# Properties predicted by machine learning for known or invented materials (not first-principles results)

With ML-r²SCAN, we obtain for TmSbMoSeO9 (C2/c) a CBM effective mass of 2.9 m_0.
With an ML model of a dielectric-dependent hybrid+SOC, we obtain for the junction between K0.5Na0.5SbO3 and Ba0.5Sr0.5Hf0.25Ti0.75O3, (001) orientation, at the in-plane lattice constant of SrSnO3 (remark: this method failed a lab check) a barrier height for holes going from K0.5Na0.5SbO3 to Ba0.5Sr0.5Hf0.25Ti0.75O3 of -0.51 eV.
With an ML model of a dielectric-dependent hybrid+SOC, we obtain for the junction between PbZr0.25Sn0.75O3 and yttrium indium oxide, (001) orientation, at the in-plane lattice constant of YGa0.25Lu0.75O3 (remark: this method failed a lab check) a barrier height for electrons going from PbZr0.25Sn0.75O3 to YInO3 of 1.15 eV.
With ML-r2SCAN+rVV10, we obtain for a (11-20)-oriented Y2CuAuS4 surface (P-6m2) (from the bulk band edges) an ionization energy of 5.16 eV.
Calculations on Ga3AlN4 (Pmn21) with ML-HSE06 yield an estimated Eg of 3.88 eV.
Calculations on the niobium digermanide–O-terminated diamond(111) interface with ML-r2SCAN with HSE06 band edges (remark: this method failed a lab check) yield a ΦBn of 3.85 eV.
With ML-r²SCAN, we obtain for a Vac_{Co}^× center in Hf4Co5Zn (P4/mmm) (Co-rich) a formation energy of 1.32 eV.
Calculations on an isolated La impurity in Cu with ML-r²SCAN yield an impurity solution energy relative to its pure element of 2.32 eV.
Calculations on oxygen diffusion via vacancies in SrBiO3 (P63/mmc) (ion charge: -2, path: the easiest) with ML-r2SCAN+U on a learned potential's paths yield a migration barrier of 0.73 eV.
Calculations on the junction between β-In0.5Ga1.5O3 and β-Al0.5Ga1.5O3, (010) orientation, at the in-plane lattice constant of β-Al0.25Ga1.75O3 with an ML model of a dielectric-dependent hybrid+SOC (remark: this method failed a lab check) yield a barrier height for electrons going from β-In0.5Ga1.5O3 to β-Al0.5Ga1.5O3 of 1.02 eV.
With an ML model of a dielectric-dependent hybrid+SOC, we obtain for the junction between β-Al1.5In0.25Ga0.25O3 and β-AlIn0.25Ga0.75O3, (001) orientation, at the in-plane lattice constant of β-Ga2O3 (remark: this method failed a lab check) a barrier height for holes going from β-Al1.5In0.25Ga0.25O3 to β-AlIn0.25Ga0.75O3 of -0.15 eV.
With ML-r2SCAN+rVV10, we obtain for Ba2Mg2Bi2Sb (C2/m) an enthalpy of formation of -0.88 eV atom⁻¹.
With ML-r²SCAN, we obtain for a (101)-oriented AgZnPS4 surface (I-4) a surface energy γ of 0.30 J/m^2.
With ML-r²SCAN, we obtain for the (11-1) face of Y2Si2O7(O2) (C2/c) (from the bulk band edges) an ionization energy of 6.91 eV.
With an ML model of a calculation of effective masses (r2SCAN on HSE06's structure, without spin-orbit coupling), we obtain for InSc3N4 (P-43m) an average hole effective mass of 1.78 m_0.
Calculations on the (100) surface of ZrRh3C (Pm-3m) with ML-r2SCAN+rVV10 yield an E_vac − EF of 4.27 eV.
With ML-r²SCAN, we obtain for a (10-11)-oriented SrPbO3 surface (R-3) (from the bulk band edges) an ionization energy of 5.79 eV.
With ML-r²SCAN, we obtain for HfMoSn (Pnma) a bare plasma frequency ωpl of 2.71 eV.
With ML-r²SCAN, we obtain for Y3RuSe (P21/m) an estimated Eg of 0.00 eV.
Calculations on Fd-3m LaPt2(100) on Cmcm InPO4(011) with ML-r2SCAN+rVV10 with HSE06 band edges (remark: this method failed a lab check) yield a ΦBn of 1.02 eV.
With ML-r2SCAN+rVV10, we obtain for K2AuHg (C2/c) (remark: without LO-TO splitting) a top zone-centre optical mode of 141 cm⁻¹.
Calculations on Cs6PbI8 (R-3) with ML-r2SCAN+rVV10 yield an effective mass of a hole (m*h) of 10.1 m_0.
Calculations on HfGa2 on BP(110) with ML-r²SCAN yield a γ_int of 1.52 J/m^2.
With ML-r2SCAN with HSE06 band edges, we obtain for the Er5Si3–silicon(001) interface, with Ga segregation (remark: this method failed a lab check; 4f levels left out) a ΦBn of 0.24 eV.